Surrogate-model predictions

Calculations on P-6m2 WC(10-10) on Fdd2 Y3Ge5(011) with surrogate r2SCAN+rVV10 yield an interface separation energy of 2.66 J m⁻².